Estimates, from a fitted model

compound | ML-estimated band gap energy [electron volts]
La$_{1.99}$Eu$_{0.01}$SeO$_2$: 3.7
CsPbBr$_{1.6}$Cl$_{1.4}$: 2.6
Cs2Al0.92Fe0.08AgBr6 (Fm-3m): 2.6
ZnNi$_{0.04}$Sn$_{0.96}$O$_3$: 3.5
Eu1 P1 S4 Zn1: 2.6
Sr$_{0.05}$Pb$_{0.95}$Se: 0.30
Bi2 I9 Li3: 1.8
CuInCr$_4$S$_{6.4}$Se$_{1.6}$: 1.2